Surrogate-model predictions for known or invented materials (not calculations):

Task: estimate the ML-r2SCAN+rVV10 result for Immm RbO(001) on P-3m1 Pr2O3(0001), fit 3 (remark: this method failed a lab check).
Answer: work of separation 0.20 J/m²

Task: estimate the ML-r2SCAN+rVV10 result for Cu3Au(111) on B-ended TiB2(0001) (aluminium diboride structure) (remark: this method failed a lab check).
Answer: work of separation 3.57 J/m²

Q: What does ML-HSE give for Bi2O3F (Pn-3m)?
A: The estimated band gap is 0.00 eV.

Q: What does ML-HSE give for the (001) face of TiRbF4 (P4/nmm) (from the bulk band edges)?
A: The ionization potential is 3.50 eV.

Q: What does ML-r2SCAN+rVV10 with HSE06 band edges give for the YGe(010) (Cmcm)/GeSe(100) (Pnma) interface (remark: this method failed a lab check)?
A: The electron barrier is 0.36 eV.

Task: estimate the ML-DD-RSH-CAM result for an oxygen vacancy (VO) in RbLaSi$_2$Te$_2$O$_{12}$ (C2) (remark: further charges may be stable).
Answer: transition level above valence band (0/-1) 5.80 eV

Task: estimate the ML model of a dielectric-dependent hybrid+SOC result for β-In0.25Ga1.75O3/β-AlGaO3 on β-Al1.25In0.5Ga0.25O3(010) (remark: this method failed a lab check).
Answer: electron barrier from the first layer into the second 1.29 eV

Q: What does ML-r2SCAN+U give for Y$_{16}$Co$_8$GePt$_7$O$_{48}$ (P2$_1$/c)?
A: The mean electron effective mass is 4.1 electron masses.

Task: estimate the ML-r2SCAN+rVV10 result for amorphous Si27Ca18H30Ni25 at 2.728 g/cm³ (remark: a learned potential made the glass).
Answer: Young's modulus 132 GPa

Task: estimate the ML-r²SCAN result for Ca3SiO4Cl2 (P21/c).
Answer: hole mass 5.4 m_e

Task: estimate the ML-HSE result for the (0001) facet of CuSiSbS (R3m) (from the bulk band edges).
Answer: ionization potential 4.68 eV

Q: What does ML-r²SCAN give for crystalline Nb3MoC4 on amorphous Al2O3 with 2 O/nm² between them (remark: a learned potential made the glass; this method failed a lab check)?
A: The effective work function is 5.11 eV.

Q: What does ML-HSE give for ZrYO4 (C2/m)?
A: The electronic permittivity is 3.72.

Q: What does ML-r²SCAN give for the (30-2) facet of Sc$_7$BeSe$_{22}$ (C2)?
A: The surface energy is 0.21 J/m².

Q: What does ML-r²SCAN give for Hf3Si2 on GaN(000-1)?
A: The interface energy is 0.03 J/m².

Q: What does ML-r²SCAN give for CsMgAs (P4/nmm)?
A: The mean electron effective mass is 0.29 electron masses.